Estimates, from a fitted model

# ML-estimated fundamental band gap [electronvolts]; ML-estimated bulk modulus B [gigapascals]; ML-estimated characteristic Debye temperature [K]; ML-estimated T_m [K]; ML-estimated hardness [GPa]
ScGaO3, 4.93 200 610 2205 11.9
Li3SnI7, 1.53 13 130 578 0.73
RbPrSe8Te2, 1.32 22 160 895 1.36
Li2SrSn0.95Ge0.05S4, 3.14 39 290 1307 2.44
K5InO4, 2.95 39 280 1193 1.63
Sr9Hf3Ge2Te19, 0.76 33 170 1403 2.06
ZnCu2Si0.43Sn0.57S4 (I-4), 1.91 80 320 1300 3.64
Rb3Ta2AsSe5.5S5.5, 1.83 19 170 895 1.22
K3Ta2AsTe11, 0.86 19 140 875 1.08
GeSbTe3, 0.43 35 170 782 1.11
Cs0.1Ag0.9CdAsS3, 2.16 32 200 870 1.40
Rb0.5Cs0.5CdBr3 (P63/mmc), 3.98 15 130 743 0.489
NaPrBRhO5, 2.23 120 440 1642 8.3
La2SnS5, 1.50 77 300 1710 3.15
Ta3Cl0.99Br0.01O7, 3.89 130 350 1877 7.2
Cr0.86V0.14O2, 0.88 210 660 1675 13.3